formula  space group  case  method  remark  result
Ag5Te4  P-3m1  v_Te^0, tellurium-rich environment  ML-r²SCAN  -  energy of formation 0.78 eV
1L BiOBr contacted by As(0001)  -  -  ML-r²SCAN+rVV10  -  unrelaxed work of separation W_sep 0.24 J/m²
SrCd7Te16  P-4  -  ML-r²SCAN+rVV10  -  average lattice thermal conductivity κL at room temperature without isotope scattering (Boltzmann transport equation, r2SCAN) 0.58 W/(m·K)
Si0.84375Ge0.15625/Si0.46875Ge0.40625Sn0.125 on Si0.90625Ge0.09375(001)  -  -  ML-HSE06+SOC  this method failed a lab check  CBM of the second layer relative to the first layer 0.07 eV
Ga2GeSe  I-42d  interstitial Cu, in the growth that favours it most  ML-r²SCAN with HSE06 band edges  further charges may be stable  midgap formation energy 1.42 eV
CdS(0001) covered by BeCo  -  -  ML-r²SCAN  -  interfacial energy 0.44 J/m²
Ni6InCr(BO3)6  R-3  at 300 K  ML-r²SCAN+U  -  lattice thermal conductivity κ_pure of isotopically pure material 10.7 W/(m·K)
Zn3Te2Se2  R3m  -  ML-r²SCAN  -  effective mass of holes 0.54 m0
AgAlTe2  Pmc21  -  ML-r²SCAN  -  effective mass of holes 0.52 m0
amorphous Se77Ga18As5  -  -  an ML model of a learned potential  -  mass per unit volume 4.35 g cm⁻³
NiCl2F8  P-1  -  ML-r²SCAN+rVV10  -  electron effective mass m* 4.4 m0
In0.125Ga0.875P0.9375Sb0.0625/MgSSe (31.25% Se) interface on AlAs(001)  -  -  ML-HSE06+SOC  this method failed a lab check  VBM of the first layer relative to the second layer 1.98 eV